Estimated by a model fitted to DFT

* 4H-SiC, complex formed by vanadium substituting for Si and Fe substituting for C: estimated HSE06 (remark: shallow levels aren't counted) ε(2+/3+) − Ev 0.1 eV
* monoclinic HfO2 (P21/c), interstitial Cr next to interstitial Cu: ML-predicted HSE06 (remark: shallow levels aren't counted) transition level above valence band (+5/+4) 1.68 eV
* anatase TiO2, zirconium in place of one titanium atom beside a F_O substitution: surrogate HSE06 neutral binding energy -0.09 eV
* c-Si, Fe atom at an interstitial site paired with a Ni_i interstitial: surrogate HSE06 E_B (neutral) 0.18 eV